Machine-learning estimates, not calculations

estimated HSE06 predicts that La on Hf's site next to Te on O's site in monoclinic HfO2 (P21/c) has an E_bind (positive if bound) for (La_Hf–Te_O) (q = +3) formed from La_Hf (q = -1) + Te_O (q = +4) of 1.62 eV.
ML-predicted HSE06 gives the nitrogen-aluminum pair (NC–AlSi) in 4H-silicon carbide an E_bind (positive if bound) for (Al_Si–N_C) (q = 0) formed from Al_Si (q = -1) + N_C (q = +1) of 0.96 eV.